{"formula": "Al alloyed with Ga (T = 550 K)", "xc": "ML-r²SCAN", "grain boundary segregation free energy [eV]": -0.23}
{"formula": "R-3 La4Ti3O12(0001) on Pnma Na2S5(011)", "xc": "ML-r2SCAN+rVV10 with HSE06 band edges", "valence band step from Na2S5 to La4Ti3O12 [eV]": -1.19}
{"formula": "O5 Pb1 Pd1 Pr2", "sg": "P4/mbm", "xc": "ML-r²SCAN", "CBM effective mass [m0]": 1.01}
{"formula": "Ca2 Cu1 Si2", "sg": "Immm", "xc": "ML-PBEsol+SOC", "electrical resistivity at 300 K [micro-ohm cm]": 27.5}
{"formula": "Cl3 Ge1 Tl1(102) surface", "sg": "P21/m", "xc": "ML-r2SCAN+rVV10", "γ_surf [J/m^2]": 0.19}
{"formula": "Ca1 Mg2 O9 Si3(10-14) surface", "sg": "R-3", "xc": "ML-r2SCAN+rVV10", "γ_surf [J/m^2]": 1.28}
{"formula": "amorphous Ga13Ge6Te81", "xc": "ML-r2SCAN+D3", "remark": "a learned potential made the glass", "predicted band gap excluding tail states [eV]": 0.91}
{"formula": "InP/In0.6875Al0.3125As heterojunction on a (001) GaSb substrate", "xc": "ML-HSE06+SOC", "remark": "this method failed a lab check", "conduction band step from InP to In0.6875Al0.3125As [eV]": -0.06}
{"formula": "La2 O7 Pd2", "sg": "Fd-3m", "xc": "ML-r²SCAN", "remark": "without LO-TO splitting", "highest Γ-point phonon frequency [cm⁻¹]": 598}
{"formula": "BaHg2S2", "sg": "I41/amd", "xc": "ML-HSE06", "ion-clamped dielectric constant": 5.56}
{"formula": "MoSe2(0001) [P63/mmc] on top of LaB6(111) [Pm-3m]", "xc": "ML-r2SCAN+rVV10", "remark": "this method failed a lab check", "W_sep [J/m^2]": 0.48}
{"formula": "CsNaZrSe3", "sg": "C2/c", "xc": "ML-r²SCAN", "clamped-ion permittivity ε∞ computed with the r2SCAN functional": 4.79}
{"formula": "Bi1 Zr3", "sg": "I4/mmm", "xc": "ML-r²SCAN", "shear modulus G [GPa]": 38.7}
{"formula": "Ga2 Ru1 Y1(102) surface", "sg": "Pnma", "xc": "ML-r2SCAN+rVV10", "electron work function [eV]": 3.61}
{"formula": "Sc5Co2Bi", "sg": "P4/mmm", "xc": "ML-r2SCAN+rVV10", "formation energy [eV atom⁻¹]": -0.32}
{"formula": "LaVO4(001) [P21/c] grown on KHgF3(110) [Pm-3m]", "xc": "ML-r2SCAN+rVV10 with HSE06 band edges", "valence band step from KHgF3 to LaVO4 [eV]": -0.67}
{"formula": "As2 Pa1", "sg": "P4/nmm", "xc": "ML-PBEsol", "shear modulus G [GPa]": 63}
{"formula": "Ag(111) coating on IrO2(110)", "xc": "ML-r2SCAN+rVV10", "remark": "this method failed a lab check", "W_sep [J/m^2]": 1.82}
{"formula": "InP/Hg0.0625Zn0.9375Te heterojunction on a (001) InP substrate", "xc": "ML-HSE06+SOC", "remark": "this method failed a lab check", "conduction band step from InP to Hg0.0625Zn0.9375Te [eV]": 1.01}
{"formula": "Ba1 F2(10-11) surface", "sg": "R-3m", "xc": "ML-r2SCAN+rVV10", "E_vac − E_VBM [eV]": 7.38}
{"formula": "Ag3 Cl6 I2 Ir1", "sg": "Pm", "xc": "ML-r2SCAN+rVV10", "formation energy [eV atom⁻¹]": -0.52}
{"formula": "Ga1 La1 O3", "sg": "P21212", "case": "T = 300 K", "xc": "ML-r²SCAN", "phonon thermal conductivity of the isotopically pure crystal [W m⁻¹ K⁻¹]": 3.7}
{"formula": "Cu1 Hg4 Te5", "sg": "P3m1", "case": "pair of Cu_Hg and Hg_Cu antisite defects, charge: 0", "xc": "ML-r2SCAN+rVV10", "ΔE for site exchange of a nearby atom pair [eV]": -0.08}
{"formula": "amorphous La0.7Al0.3O1.5 on monolayer MoTe2", "xc": "ML-r2SCAN with hybrid band edges", "remark": "a learned potential made the glass; this method failed a lab check", "conduction band offset (CBO, La0.7Al0.3O1.5 relative to MoTe2) [eV]": 3.02}